Surrogate-model predictions

monoclinic zirconia, Be–O defect pair (Be_Zr–Oᵢ) / estimated HSE06 (remark: shallow levels aren't counted) / ε(0/2−) − Ev: 1.92 eV
tetragonal rutile tin dioxide, Be–vacancy defect pair (Be_Sn–V_Sn) / surrogate HSE06 (remark: shallow levels aren't counted) / ε(2+/+) − Ev: 0.1 eV
monoclinic HfO2 (space group P21/c), As on O's site next to Sn on Hf's site / ML-HSE06 (remark: shallow levels aren't counted) / ε(+/−) − Ev: 2.33 eV
InGaZnO4 (space group P2/m), Ga on In's site next to Na on Ga's site, an ordered alloy / ML-estimated HSE06 (remark: shallow levels aren't counted) / ε(2+/+) − Ev: 0.01 eV
α-alumina, Ge–C defect pair (Ge_Al–Cᵢ) / ML-HSE06 (remark: shallow levels aren't counted) / ε(+/0) − Ev: 4.45 eV
diamond cubic silicon (space group Fd3̄m), F–Ni defect pair (F_Si–Niᵢ) / surrogate HSE06 (remark: shallow levels aren't counted) / ε(2+/+) − Ev: 0.14 eV
HZO (space group Pc), Ti–Li defect pair (Ti_Hf–Liᵢ), ordered mixed crystal / ML-estimated HSE06 (remark: shallow levels aren't counted) / ε(+/0) − Ev: 3.42 eV
zinc-blende InP (space group F-43m), Na on In's site next to O on P's site / ML-predicted HSE06 (remark: shallow levels aren't counted) / ε(0/−) − Ev: 0.13 eV
monoclinic gallium oxide, Li–Sb defect pair (Li_Ga–Sb_Ga) / estimated HSE06 (remark: shallow levels aren't counted) / ε(2+/+) − Ev: 0.71 eV
bixbyite In2O3 (space group Ia-3), Hf on In's site next to a vacancy of In / ML-predicted HSE06 (remark: shallow levels aren't counted) / ε(+/2−) − Ev: 1.74 eV
3C-silicon carbide (space group F4̄3m), Ag–W defect pair (Ag_C–W_C) / ML-predicted HSE06 (remark: shallow levels aren't counted) / ε(+/0) − Ev: 1.19 eV
wurtzite GaN (space group P63mc), La on Ga's site next to W on Ga's site / surrogate HSE06 (remark: shallow levels aren't counted) / ε(+/0) − Ev: 2.89 eV
zinc blende ZnS, I–Sc defect pair (I_S–Sc_Zn) / ML-HSE06 (remark: shallow levels aren't counted) / ε(+/0) − Ev: 2.56 eV
zirconium silicate (space group I4₁/amd), Be–Ta defect pair (Be_Zr–Ta_Zr) / ML-estimated HSE06 (remark: shallow levels aren't counted) / ε(0/−) − Ev: 1.06 eV
zinc-blende CdTe (space group F-43m), I on Te's site next to interstitial Li / ML-HSE06 (remark: shallow levels aren't counted) / ε(2+/0) − Ev: 1.43 eV
zinc blende gallium phosphide (space group F4̄3m), B–P defect pair (B_Ga–Pᵢ) / surrogate HSE06 (remark: shallow levels aren't counted) / ε(+/0) − Ev: 0.86 eV
low quartz (silica), Hf–N defect pair (Hf_Si–Nᵢ) / ML-HSE06 (remark: shallow levels aren't counted) / ε(0/−) − Ev: 3.76 eV
wurtzite aluminum nitride (space group P6₃mc), Ta–vacancy defect pair (Ta_Al–V_N) / ML-HSE06 (remark: shallow levels aren't counted) / ε(3+/2+) − Ev: 2.14 eV
rhombohedral lanthanum aluminate (space group R3̄c), Ge–C defect pair (Ge_Al–Cᵢ) / ML-HSE06 (remark: shallow levels aren't counted) / ε(−/2−) − Ev: 5.06 eV
2H-tungsten disulfide, In–vacancy defect pair (In_W–V_W) / surrogate HSE06 (remark: shallow levels aren't counted) / ε(−/2−) − Ev: 0.55 eV
wurtzite zinc oxide, Cl–P defect pair (Cl_O–P_O) / estimated HSE06 (remark: shallow levels aren't counted) / ε(2+/+) − Ev: 0.65 eV
C (space group Fd-3m), Sn on C's site next to interstitial vanadium (V, which isn't a vacancy) / ML-HSE06 (remark: shallow levels aren't counted) / ε(+/0) − Ev: 3.35 eV
rutile germanium dioxide, W–vacancy defect pair (W_Ge–V_O) / surrogate HSE06 (remark: shallow levels aren't counted) / ε(4+/2+) − Ev: 1.36 eV
C-type yttrium oxide, complex formed by a Ge atom occupying an Y lattice site and a Mn atom occupying an Y lattice site / ML-estimated HSE06 (remark: shallow levels aren't counted) / ε(0/2−) − Ev: 3.89 eV